Estimated by a model fitted to DFT

We ran estimated r2SCAN+rVV10 on a cubic LuMg(111)/cubic Li2S(111) junction (remark: this method failed a lab check: work of separation) and found that its W_sep is 0.99 J/m2.
When a cubic HfW2(110)/half-Heusler TmNiSb(110) junction is calculated with estimated r2SCAN+rVV10 (remark: this method failed a lab check: work of separation), the W_sep is 3.37 J/m2.